# A fitted model's guesses (not calculations)

With ML-r2SCAN with HSE06's shift, we obtain for melt-quenched amorphous Ge27S8Te65 (remark: a learned potential made the glass; this method failed a lab check) an estimated Tauc band gap of 0.61 eV.
Calculations on melt-quenched amorphous Si0.39Y0.34Sr0.27OxNy (N/(N+O) = 0.6) with ML-r2SCAN with HSE06's shift (remark: a learned potential made the glass; this method failed a lab check) yield an estimated Tauc band gap of 3.55 eV.
With ML-r2SCAN with HSE06's shift, we obtain for melt-quenched amorphous B0.63Al0.3Ge0.07O1.535 (remark: a learned potential made the glass; this method failed a lab check) an estimated Tauc band gap of 6.20 eV.
With ML-r2SCAN with HSE06's shift, we obtain for melt-quenched amorphous Al0.61Si0.34B0.05OxNy (N/(N+O) = 0.5) (remark: a learned potential made the glass; this method failed a lab check) an estimated Tauc band gap of 4.83 eV.
With ML-r2SCAN with HSE06's shift, we obtain for melt-quenched amorphous Si0.68Al0.32OxNy (N/(N+O) = 0.08) (remark: a learned potential made the glass; this method failed a lab check) an estimated Tauc band gap of 6.23 eV.
Calculations on melt-quenched amorphous S34Se53W13 with ML-r2SCAN with HSE06's shift (remark: a learned potential made the glass; this method failed a lab check) yield an estimated Tauc band gap of 1.58 eV.
Calculations on amorphous P59Cu34Hf7 oxide with ML-r2SCAN with HSE06's shift (remark: a learned potential made the glass; this method failed a lab check) yield an estimated Tauc band gap of 4.57 eV.
Calculations on melt-quenched amorphous Si0.73Ba0.27OxNy (N/(N+O) = 0.56) with ML-r2SCAN with HSE06's shift (remark: a learned potential made the glass; this method failed a lab check) yield an estimated Tauc band gap of 4.39 eV.
Calculations on melt-quenched amorphous Sn0.45In0.25Zr0.22Al0.08O1.835 with ML-r2SCAN with HSE06's shift (remark: a learned potential made the glass; this method failed a lab check) yield an estimated Tauc band gap of 3.11 eV.
With ML-r2SCAN with HSE06's shift, we obtain for melt-quenched amorphous Ge35Se62Te3 (remark: a learned potential made the glass; this method failed a lab check) an estimated Tauc band gap of 1.40 eV.
Calculations on melt-quenched amorphous Si0.38Y0.36Hf0.26O1.82 with ML-r2SCAN with HSE06's shift (remark: a learned potential made the glass; this method failed a lab check) yield an estimated Tauc band gap of 5.99 eV.
With ML-r2SCAN with HSE06's shift, we obtain for melt-quenched amorphous Si0.34Al0.33La0.26Y0.07O1.67 (remark: a learned potential made the glass; this method failed a lab check) an estimated Tauc band gap of 6.35 eV.
With ML-r2SCAN with HSE06's shift, we obtain for amorphous Sb28Ga5Se67 (remark: a learned potential made the glass; this method failed a lab check) an estimated Tauc band gap of 1.26 eV.
With ML-r2SCAN with HSE06's shift, we obtain for melt-quenched amorphous Al0.69Ga0.24Pb0.07O1.465 (remark: a learned potential made the glass; this method failed a lab check) an estimated Tauc band gap of 4.45 eV.
With ML-r2SCAN with HSE06's shift, we obtain for melt-quenched amorphous Zr0.9Sn0.1O2 (remark: a learned potential made the glass; this method failed a lab check) an estimated Tauc band gap of 4.82 eV.
Calculations on melt-quenched amorphous Al0.54B0.24Si0.22O1.61 with ML-r2SCAN with HSE06's shift (remark: a learned potential made the glass; this method failed a lab check) yield an estimated Tauc band gap of 6.43 eV.